TaPt6Ca (P4/mmm, #123) / ML-DFT (r2SCAN) / Q_LSP (−ε′/ε″) at 633 nm 0.00
Mn(1 0 0) slab (Fm-3m, #225) / ML-DFT (r2SCAN) / isotropic part of the surface stress tensor (positive for tension) 0.97 N/m